Estimates, from a fitted model

ML-estimated thermal conductivity [W/mK]
K3VSe4 is 0.9
triclinic BiNa3Se3 (P-1, No. 2) is 0.67
In6La21Sb2 is 5.6
Ag3InS3 is 0.34
Al3Ge2Ir6 is 9
CrS4Ta2 is 2.8
Zn0.96Pt0.04S is 11
Cl2H5KO6Si2 is 1.4